These calculated values have been blurred a little, so none is exact

Task: estimate the approximate r2SCAN result for B interstitial migration in HfO4Zr (Pc, No. 7) (ordered ferroelectric, -1 charge state).
Answer: ΔEm ([0 0 1] direction) 1.38 eV

Task: estimate the approximate r2SCAN result for Ni migration by the interstitial mechanism in ZrO2 (P21/c) (monoclinic, charge +2) (remark: At the highest saddle the closed shell isn't the lowest electronic state; If the spin changes on the way, to 2 unpaired electrons, the barrier in r2SCAN could be as low as 3.06 eV; If the spin changes on the way, to 2 unpaired electrons, the barrier in HSE06 could be as low as 2.79 eV).
Answer: migration barrier in the (1 0 0) plane 3.41 eV